Machine-learning estimates, not calculations

InGaZnO4 (P2/m), Sc atom occupying a Zn site beside Be substituting for In, an ordered alloy / estimated HSE06 / energy lowering upon pairing, Be_In(+1) + Sc_Zn(+1) → Be_In–Sc_Zn(+2) -0.02 eV
c-Si, nearest-neighbor pair of an extra, interstitial Fe atom and S substituting for Si / estimated HSE06 / energy lowering upon pairing, S_Si(+1) + Fe_i(+1) → S_Si–Fe_i(+2) 0.31 eV
4H-SiC, vacant Si site adjacent to the Ge_C substitutional defect / ML-estimated HSE06 / Fermi-level-dependent binding energy at the valence band's top 3.35 eV
zinc-blende GaP, nearest-neighbor pair of Ga in place of one P atom and As at a Ga site / ML-HSE06 (remark: shallow levels aren't counted) / E(0/-1) − E_VBM 1.72 eV
rutile SnO2, Li on Sn's site next to interstitial Cl / ML-predicted HSE06 (remark: shallow levels aren't counted) / +2/+1 level relative to the VBM 0.15 eV
ZnTe (F-43m), Si in interstitial configuration in the +2 charge state, zinc-blende / ML-predicted HSE06 / long-range migration barrier 0.99 eV
monoclinic HfO2, vacancy of Hf next to interstitial Cu / estimated HSE06 (remark: shallow levels aren't counted) / position of the +2/+1 level above the VBM 0.94 eV
zinc-blende AlAs, P_As substitution next to interstitial chromium / ML-estimated HSE06 / binding energy (attraction positive) for P_As(0) + Cr_i(0) → P_As–Cr_i(0) 0.24 eV
zinc-blende GaAs, +2 state of W on interstitial sites / surrogate r2SCAN / migration energy 1.4 eV
α-quartz SiO2, C_O-Nb_Si complex / estimated HSE06 (remark: shallow levels aren't counted) / transition level above valence band (+2/+1) 1.46 eV
periclase (MgO), single H interstitial paired with the I_O substitutional defect at nearest-neighbour distance / ML-predicted HSE06 / binding energy (positive if they attract) (I_O(+1) + H_i(+1) → I_O–H_i(+2)) 0.05 eV
bixbyite In2O3, complex of calcium at an indium site and interstitial chlorine / ML-HSE06 (remark: shallow levels aren't counted) / +1/0 ionization level above the VBM 0.41 eV
bulk 2H-MoS2, substitutional As on the Mo sublattice paired with a H_i interstitial / ML-HSE06 / binding energy evaluated at the conduction band's bottom 0.47 eV
α-Al2O3, As_int in the +3 charge state / ML-predicted HSE06 / migration barrier 2.94 eV
rhombohedral LaAlO3, Ca_La-I_O pair / estimated HSE06 / charge-neutral pair binding energy 5.68 eV
cubic CdTe, W occupying one Cd site immediately neighbouring one As atom in place of a host Te atom / surrogate HSE06 (remark: shallow levels aren't counted) / ε(0/-1) above the valence band maximum 1.34 eV
cubic Y2O3 (Ia-3), nearest-neighbour configuration of N at an interstitial site and the N interstitial / surrogate HSE06 / E_B (neutral) 1.79 eV
CoSi2, substitutional Fe on the Co sublattice diffusing with a Co vacancy, fluorite-type / surrogate r2SCAN / migration enthalpy 2.59 eV
wurtzite AlN (P63mc), Zn occupying one Al site in the first coordination shell of the Y-on-Al substitution / surrogate HSE06 / binding energy for all-neutral constituents 0.16 eV
diamond-cubic Ge, defect pair of substitutional vanadium and interstitial oxygen / ML-estimated HSE06 / binding energy (positive if bound) for (vanadium_Ge-O_i) (q = +1) formed from vanadium_Ge (q = +1) + O_i (q = 0) 0.65 eV
bulk hexagonal BN, extra Cu atom between lattice sites next to Na substituting for B / ML-HSE06 (remark: shallow levels aren't counted) / thermodynamic 0/-1 level above the valence band 2.23 eV
wurtzite ZnO, interstitial Al atom carrying total charge +1 / surrogate HSE06 / kinetic barrier to long-range diffusion 1.11 eV
monoclinic ZrO2 (P21/c), Nb_Zr substitutional defect immediately neighbouring one Nb atom in place of a host Zr atom / ML-estimated HSE06 (remark: shallow levels aren't counted) / transition level above valence band (+1/0) 3.78 eV
garnet Y3Al5O12, interstitial vanadium diffusion, q = +2 / ML-predicted r2SCAN / migration barrier 1.16 eV
hexagonal La2O3, carbon atom occupying an oxygen site next to yttrium substituting for lanthanum / surrogate HSE06 / binding energy (attraction positive) for C_O(-1) + Y_La(0) → C_O–Y_La(-1) 0.16 eV
anatase TiO2 (I41/amd), Zr on Ti's site next to interstitial H / ML-HSE06 / energy lowering upon pairing, Zr_Ti(0) + H_i(+1) → Zr_Ti–H_i(+1) -0.09 eV
wurtzite GaN, Hf in place of one Ga atom paired with a N vacancy / ML-predicted HSE06 (remark: shallow levels aren't counted) / location of ε(+2/+1) above the valence band edge 2.14 eV
bulk 2H-WS2, Li on W's site next to Lu on W's site / ML-HSE06 / energy released by the reaction Li_W(0) + Lu_W(-1) + h⁺ → Li_W–Lu_W(0) 1.04 eV
YF3, diffusing Te interstitials with charge +2, orthorhombic / ML-predicted r2SCAN / migration barrier 1.3 eV
zinc-blende InP, Sr in place of one In atom beside B substituting for In / estimated HSE06 (remark: shallow levels aren't counted) / transition level above valence band (+1/-1) 0.15 eV
quartz-type GeO2, Te at an O site paired with an extra, interstitial N atom / ML-estimated HSE06 (remark: shallow levels aren't counted) / transition level above valence band (0/-1) 3.62 eV
ZrSiO4 (I41/amd), nearest-neighbour pair of one C atom in an interstitial position and Sr substituting for Si / surrogate HSE06 / binding energy when E_F lies at the valence band's top -0.09 eV